Please note that all values here are machine-learned estimates of the indicated method's results, not actual calculations or measurements. Some random noise has been added.

When interstitial nitrogen at the interface of ZrC (rock salt) on SiGe(001) (remark: an idealized interface) is treated with surrogate r²SCAN, the segregation energy (minimum dopant energy over interface sites minus its energy within the semiconductor) is -1.8 eV.
In surrogate r²SCAN, the segregation energy (minimum dopant energy over interface sites minus its energy within the semiconductor) associated with nitrogen substituting for Si at the interface of ScSn2 on Si(110) (remark: an idealized interface) is -2.63 eV.
Modelling interstitial lithium at the junction of a-Y0.8Sr0.2O1.4 and Si(001) (remark: an idealized interface; a learned potential made the glass) with surrogate r²SCAN, one finds that the interface segregation energy is -0.7 eV.
Q: What is the surrogate r²SCAN segregation energy (dopant energy at the best interface site minus that inside the semiconductor) for a single zinc atom replacing Si sitting between the Er (hcp) film and the Si(111) surface (remark: an idealized interface)? A: -1.4 eV.
Surrogate HSE binding energy (positive if they attract) (between neutral defects) for Zr on Ge's site next to interstitial Al in diamond-cubic Ge (Fd-3m): 3.2 eV.
Surrogate HSE puts the binding energy (positive = bound) for neutral defects for interstitial Na next to interstitial Zr in zinc-blende SiGe (F-43m, an ordered alloy) at 1.12 eV.
Entry for a defect pair in ML MoS2 with an extra boron atom on the monolayer next to substitutional bismuth on the S site: surrogate HSE neutral-pair binding energy (positive when the pair is more stable than its separate neutral parts) = about 1.8 eV.
Going by surrogate HSE, the binding energy (positive if they attract) (between neutral defects) for a Na-on-Ge substitution adjacent to the Na interstitial in zinc-blende SiGe (an ordered alloy) should be about 2.1 eV.
As for an In dopant on a Si site paired with a Se dopant on a N site in β-Si3N4 (P63/m, hexagonal), the binding energy (positive if they attract) (between neutral defects) with surrogate HSE comes out at 5.0 eV.
When Sr on Al's site next to interstitial B in wurtzite AlN (P63mc) is treated with surrogate HSE, the E_b for neutral pair from neutral constituents (isolated defects minus complex) is 5.0 eV.
[surrogate HSE] The association energy (neutral pair from neutral constituents, energy cost of separating the pair) for a substitutional Te atom neighboring an interstitial H atom in Ge (germanium) is 1.01 eV.
In the surrogate HSE description of B at a substitutional site next to Hf at a substitutional site in Ge, the association energy for neutral defects (> 0 is attractive) is 0.5 eV.
For the interface between Cr(110) and YOF(0001) containing an amount of chlorine equivalent to 3/4 ML (remark: not checked against measurements), we find the surrogate r²SCAN work of separation to be about 0.0 J/m².
The surrogate r²SCAN data give the interfacial dopant segregation energy for sulfur at a site normally held by Si at the interface of a-Y0.9Hf0.1O1.55 on SiGe3(001) (remark: an idealized interface; a learned potential made the glass) as -0.8 eV.
For the neutral-interstitial binding energy of a vacant site bordered by three Mg in substitutional positions in diamond-cubic Ge (Fd-3m) with the hafnium interstitial attached, surrogate HSE yields 2.1 eV.
